Approximate values from a learned model for known or invented materials.

ML-r2SCAN run on CsB3S5 [P2_12_12_1, No. 19], at 300 K finished: lattice contribution to thermal conductivity in the isotopically pure limit = 0.73 W m-1 K-1
ML-r2SCAN run on zirconium (Zr) [P6_3/mmc, No. 194], Zn at infinite dilution finished: E_sol relative to the pure solute element = -0.14 eV
an ML model of a learned potential run on amorphous As33Ge9Te58 finished: mass density ρ_m = 5.29 g/cm3
ML-r2SCAN run on BaPt3Al4 [P4/mmm, No. 123] finished: bulk modulus K = 93 GPa
ML-r²SCAN, from the Fermi surface run on technetium dinitride (TcN2) [P6/mmm, No. 191] finished: mean intraband plasma frequency = 6.07 eV
ML-r2SCAN run on SrSbGe [Imma, No. 74] finished: predicted band gap = 0.00 eV
ML-r²SCAN+rVV10 run on TaAs(103) (I4_1md) grown on Bi2SiO5(100) (Cmc2_1) (remark: this method failed a lab check) finished: work of separation W_sep = 1.33 J/m2
ML-r2SCAN run on La5C4Ru [R-3m, No. 166] finished: electrical resistivity at 300 K = 145 μΩ cm